Estimated by a model fitted to DFT

When I41/amd YSi2(101) on R-3m RbLuS2(10-11) is calculated with ML-predicted r2SCAN+rVV10 (remark: this method failed a lab check: work of separation), the work of separation is 0.79 J m⁻².

When cubic TmAu (110) on a tetragonal HfO2 (100) substrate is calculated with ML-predicted r2SCAN+rVV10 (remark: this method failed a lab check: work of separation), the work of separation is 2.39 J m⁻².

We ran ML-predicted r2SCAN+rVV10 on TiO2 (100) (P42/mnm) on a cubic SrS (100) substrate and found that its work of separation is 0.42 J m⁻².

When Pm-3n V3Si(110) on Fm-3m ZrN(100) is calculated with ML-predicted r2SCAN+rVV10, the work of separation is 3.38 J m⁻².